Surrogate-model predictions

With ML-r2SCAN+rVV10, we obtain for skutterudite IrSb3 (110) with a cubic V3Ge (110) overlayer (remark: this method failed a lab check: work of separation) a work per unit area to separate the interface into two free surfaces of 4.1 J m⁻².

With ML-r2SCAN+rVV10, we obtain for hexagonal NiSb (10-11) with a cubic CoSi2 (111) overlayer a work per unit area to separate the interface into two free surfaces of 2.6 J m⁻².

With ML-r2SCAN+rVV10, we obtain for orthorhombic Bi2GeO5 (100) with a perovskite GdScO3 (100) overlayer a work per unit area to separate the interface into two free surfaces of 2.1 J m⁻².

With ML-r2SCAN+rVV10, we obtain for monoclinic ZnWO4 (110) with a bcc K (110) overlayer (remark: this method failed a lab check: work of separation) a work per unit area to separate the interface into two free surfaces of 1.6 J m⁻².

With ML-r2SCAN+rVV10, we obtain for I4/mcm TiSb2(110) on Fm-3m NdSb(100) a work per unit area to separate the interface into two free surfaces of 1.1 J m⁻².

With ML-r2SCAN+rVV10, we obtain for orthorhombic ZrGe2 (021) with a tetragonal Zr2Ni (101) overlayer a work per unit area to separate the interface into two free surfaces of 3.4 J m⁻².

With ML-r2SCAN+rVV10, we obtain for tetragonal WSi2 (110) with a perovskite Ti3AlC (111) overlayer a work per unit area to separate the interface into two free surfaces of 4.4 J m⁻².

With ML-r2SCAN+rVV10, we obtain for MoSi2-type TaNi2 (110) with a hexagonal Sr (10-11) overlayer a work per unit area to separate the interface into two free surfaces of 2.1 J m⁻².

Calculations on orthorhombic Cr3C2 (001) with a monoclinic Pt3Si (110) overlayer with ML-r2SCAN+rVV10 yield a work per unit area to separate the interface into two free surfaces of 4.2 J m⁻².

With ML-r2SCAN+rVV10, we obtain for fcc Al (110) with a tetragonal Nb5Se4 (110) overlayer a work per unit area to separate the interface into two free surfaces of 1 J m⁻².

With ML-r2SCAN+rVV10, we obtain for hexagonal WC (11-20) with a trigonal Ti6O (0001) overlayer a work per unit area to separate the interface into two free surfaces of 6.4 J m⁻².

With ML-r2SCAN+rVV10, we obtain for P21/c As2Se3(010) on R-3m KSmS2(10-14) a work per unit area to separate the interface into two free surfaces of 0.3 J m⁻².

Calculations on Td-WTe2 (001) with a hexagonal ScB2 (0001) overlayer with ML-r2SCAN+rVV10 yield a work per unit area to separate the interface into two free surfaces of 1.6 J m⁻².

With ML-r2SCAN+rVV10, we obtain for hexagonal BeO (0001)A with a cubic SrMnO3 (111) overlayer a work per unit area to separate the interface into two free surfaces of 2.4 J m⁻².

With ML-r2SCAN+rVV10, we obtain for the interface between Al (111) and ζ-Fe2N-type Mo2C (110) (remark: this method has passed no lab check, and failed one on pairs that react) a reversible work per unit area to separate the interface into two free surfaces of 3.8 J m⁻².

Calculations on the interface between Sc (0001) and molybdenum disilicide-type WSi2 (101) with ML-r2SCAN+rVV10 (remark: this method has passed no lab check, and failed one on pairs that react) yield a reversible work per unit area to separate the interface into two free surfaces of 3.9 J m⁻².

Calculations on the interface between NiAl (110) and zircon-type ZrSiO4 (100) with ML-r2SCAN+rVV10 (remark: this method failed a lab check: a work of adhesion's change between two substrates) yield a reversible work per unit area to separate the interface into two free surfaces of 0.9 J m⁻².

Calculations on tetragonal Mo5Si3 (110) with a cubic CoAl (110) overlayer with ML-r2SCAN+rVV10 yield a work per unit area to separate the interface into two free surfaces of 4 J m⁻².

With ML-r2SCAN+rVV10, we obtain for P4/mmm MnIr(110) on Fm-3m Rh2P(110) a work per unit area to separate the interface into two free surfaces of 4.1 J m⁻².

With ML-r2SCAN+rVV10, we obtain for trigonal NiTe2 (0001) with a cubic Ta3Al2C (110) overlayer a work per unit area to separate the interface into two free surfaces of 2.1 J m⁻².

Calculations on cubic KCl (100) with a fcc Cu (111) overlayer with ML-r2SCAN+rVV10 (remark: this method failed a lab check: work of separation) yield a work per unit area to separate the interface into two free surfaces of 0.3 J m⁻².

Calculations on α-V3S (110) with a bcc Ta (110) overlayer with ML-r2SCAN+rVV10 yield a work per unit area to separate the interface into two free surfaces of 4.1 J m⁻².

With ML-r2SCAN+rVV10, we obtain for B2 YAg (100) with a tetragonal MoO2 (001) overlayer a work per unit area to separate the interface into two free surfaces of 4.2 J m⁻².

With ML-r2SCAN+rVV10, we obtain for cubic CaSe (100) with a rock-salt LiF (100) overlayer a work per unit area to separate the interface into two free surfaces of 0.4 J m⁻².